Surrogate-model predictions for real and hypothetical materials.

ML-r2SCAN+rVV10 with HSE06 band edges run on Ga(010) on LiTaO3(11−20) (lithium niobate structure) finished: n-type SBH = 1.05 eV
ML-r2SCAN+rVV10 with HSE06 band edges run on calcium(111)/quartz-structured silica(0001) finished: n-type SBH = 1.01 eV